# Neural-network predictions for materials that may not exist

[ML-r2SCAN meta-GGA] Co on a ZnO(0001) substrate: specific interface energy γ_i = 2.49 J/m²
[ML-r2SCAN meta-GGA] Au3In on Ge(001): specific interface energy γ_i = 0.46 J/m²
[ML-r2SCAN meta-GGA] BaSi on an InGaAs2(110) substrate: specific interface energy γ_i = -0.66 J/m²
[ML-r2SCAN meta-GGA] FeSn on c-BN(110): specific interface energy γ_i = 3.97 J/m²
[ML-r2SCAN meta-GGA] Eu on a 4H-SiC(0001) substrate: specific interface energy γ_i = 1.04 J/m²
[ML-r2SCAN meta-GGA] Pd3Sn on a BAs(001) substrate: specific interface energy γ_i = 0.68 J/m²
[ML-r2SCAN meta-GGA] ScCo on CdSe(10-10): specific interface energy γ_i = -0.46 J/m²
[ML-r2SCAN meta-GGA] PtGa2 on Ga2AsP(001): specific interface energy γ_i = 0.98 J/m²
[ML-r2SCAN meta-GGA] VIr on a Si(111) substrate, with segregated Se: specific interface energy γ_i = 0.21 J/m²
[ML-r2SCAN meta-GGA] ZrN on an InGaAs2(110) substrate: specific interface energy γ_i = 1.48 J/m²
[ML-r2SCAN meta-GGA] ZrOs on InGaP2(110): specific interface energy γ_i = 0.34 J/m²
[ML-r2SCAN meta-GGA] CoSi on a ZnTe(110) substrate: specific interface energy γ_i = 1.91 J/m²
[ML-r2SCAN meta-GGA] Ti2N on an AlN(0001) substrate: specific interface energy γ_i = 1.45 J/m²
[ML-r2SCAN meta-GGA] Sc5Sn3 on Ge(111): specific interface energy γ_i = -0.30 J/m²
[ML-r2SCAN meta-GGA] IrSn2 on an InAs(100) substrate: specific interface energy γ_i = 0.87 J/m²
[ML-r2SCAN meta-GGA] V3B2 on a GaP(100) substrate: specific interface energy γ_i = 1.07 J/m²
[ML-r2SCAN meta-GGA] Hf2Au on InGaAs2(110): specific interface energy γ_i = 0.25 J/m²
[ML-r2SCAN meta-GGA] PdSb2 on a Ge(110) substrate: specific interface energy γ_i = 0.75 J/m²
[ML-r2SCAN meta-GGA] LaCu2 on GaSb(001): specific interface energy γ_i = -1.11 J/m²
[ML-r2SCAN meta-GGA] HfRu on a ZnTe(001) substrate: specific interface energy γ_i = 1.10 J/m²
[ML-r2SCAN meta-GGA] PdAs2 on a 4H-SiC(0001) substrate: specific interface energy γ_i = 1.70 J/m²
[ML-r2SCAN meta-GGA] Ir2P on a Ge(100) substrate: specific interface energy γ_i = 0.69 J/m²
[ML-r2SCAN meta-GGA] Pt7Cu on a 4H-SiC(0001) substrate: specific interface energy γ_i = -0.77 J/m²
[ML-r2SCAN meta-GGA] CaAu5 on Ge(001): specific interface energy γ_i = 0.25 J/m²